Estimated by a model fitted to DFT

The Fe_Hf-Mg_Hf pair in polar orthorhombic HfO2 was studied in ML-estimated HSE06, where its complex binding energy for total charge 0 equals 0.8 eV. Within ML-predicted HSE06, interstitial Fe next to As occupying one Si site in diamond cubic Si (Fd-3m) is found to have a charge-conserving binding energy for As_Si(+1) + Fe_i(0) → As_Si–Fe_i(+1) of -0.01 eV. Within ML-HSE06, interstitial K beside Zn at an Al site in sapphire (Al2O3) is found to have a binding energy (positive if they attract) (Zn_Al(0) + K_i(+1) → Zn_Al–K_i(+1)) of 0.36 eV.